Machine-learning estimates, not calculations

Cmcm CaAg(001) on F-43m ThNiSn(110)
functional: estimated r²SCAN+rVV10
remark: this method failed a lab check: work of separation
separation work: 1.65 J/m²

Cu2O(110) [Pn-3m]/PrAlO3(10-14) [R-3c]
functional: estimated r²SCAN+rVV10
separation work: 1.23 J/m²

AgScSe2(10-10) [P-3m1]/ZnO(10-10) [P63mc]
functional: estimated r²SCAN+rVV10
separation work: 0.85 J/m²

ScSb(100) [Fm-3m]/BaPbO3(121) [Imma]
functional: estimated r²SCAN+rVV10
remark: this method failed a lab check: work of separation
separation work: 2.56 J/m²

CsBr(110) [Pm-3m]/BaZrN2(001) [P4/nmm]
functional: estimated r²SCAN+rVV10
separation work: 0.46 J/m²

Fe(110)/C49-structured ZrSi2(001) interface
functional: estimated r²SCAN+rVV10
remark: this method has passed no lab check, and failed one on pairs that react
ideal work of separation (W_sep): 3.66 J/m²

YB2(10-10) [P6/mmm]/DyCl3(010) [Cmcm]
functional: estimated r²SCAN+rVV10
remark: this method failed a lab check: work of separation
separation work: 1.31 J/m²

Pm-3m FeNi3(110) on F-43m BN(110)
functional: estimated r²SCAN+rVV10
remark: this method failed a lab check: work of separation
separation work: 2.58 J/m²